According to ML-r²SCAN+rVV10 with HSE06 band edges, ML MoTe2 on a PtTe electrode (remark: this method failed a lab check) has an electron barrier of 0.96 eV.

At the ML model of the study of a defect (r²SCAN, against HSE06's band edges) level, a substitutional Rh impurity at the Si site (RhSi) in orthorhombic CdN2Si (Pna2_1) (remark: further charges may be stable) shows a defect's formation energy in mid-gap, under the growth that favours it of 5.25 eV.

At the ML-r2SCAN level, glassy CoTiB (atomic ratio Co:Ti:B = 69:6:25) (remark: a learned potential made the glass) shows a formation energy of -0.05 eV/atom.

At the ML-r²SCAN+rVV10 level, Rb3SmAs2S8 (R-3m) shows a bulk modulus of 22.6 GPa.

According to ML-DD-RSH-CAM with spin-orbit coupling, RbYSe4 (P4/nbm) has a predicted band gap of 1.69 eV.

According to ML-r²SCAN+rVV10, Si20.1Ge6.2La4.5B3.8O65.3 glass (remark: a learned potential made the glass) has a density of 3.10 g/cm³.

At the ML-QSGW level, monoclinic C15H12ClN3O4 (Cc) shows a predicted band gap of 5.01 eV.

According to ML-r²SCAN+rVV10, the ilmenite-structured ZnTiO3(0001)–Pd(001) interface (remark: this method failed a lab check) has a work of separation of 1.31 J/m².

At the ML-r2SCAN level, trigonal AuTc5Zr6 (P-3m1) shows a resistivity at 300 K of 12.3 μΩ cm.

At the ML-r2SCAN level, monoclinic GeHfTe6Y2 (C2/m) shows an electronic permittivity of 11.5.

At the ML-HSE06 level, the (10-17) facet of rhombohedral As2K4Ni (R-3m) (from the bulk band edges) shows an ionization potential of 2.68 eV.

According to ML-r2SCAN, the Li–Dy antisite pair in monoclinic lithium dysprosium double tungstate (P2/c) (charge: 0) has an energy to exchange two nearby atoms of 1.24 eV.

At the ML-r2SCAN level, the (10-11) facet of rhombohedral BaHgO6Si2 (R-3m) shows an ionization potential of 5.66 eV.

According to ML-r2SCAN, the a-SiO2/Mo3V interface (remark: a learned potential made the glass) has a unrelaxed work of separation of 1.89 J/m².

At the ML-r²SCAN+rVV10 level, K2PtSe2 (Immm) (remark: without LO-TO splitting) shows a highest zone-center phonon of 223 cm-1.

According to ML-HSE06, the (0001) surface of CdSb2O4 (R-3m) (from the bulk band edges) has an ionization potential of 5.80 eV.

According to ML-r2SCAN, orthorhombic MgNbSi (Pnma) has a bulk modulus of 121 GPa.

According to ML-r2SCAN, the (101) surface of La2Ni5Bi3 (Ibam) has a work function of 3.66 eV.

At the ML-r2SCAN level, the (100) facet of orthorhombic AlRh2Zn3 (Pnma) shows a surface energy of 1.43 J/m2.

According to ML-r2SCAN, monoclinic Ni3P4Pd (Pm) has a predicted band gap of 0.00 eV.

At the ML-r2SCAN level, the S impurity in Ta at T = 600 K shows a free energy of segregation to grain boundaries of -2.33 eV.

According to ML-HSE06, monoclinic AlCuHfSTe2 (C2/m) has a predicted band gap of 0.35 eV.

At the ML-r²SCAN+rVV10 level, Zr23.8In4.5Sn3.5Ga2.8O65.5 glass (remark: a learned potential made the glass) shows a density of 5.74 g/cm³.

At the ML-r²SCAN+rVV10 with HSE06 band edges level, P42/mnm IrO2(100) on Pbca HfO2(010), fit 2 (remark: this method failed a lab check) shows an electron barrier of 2.98 eV.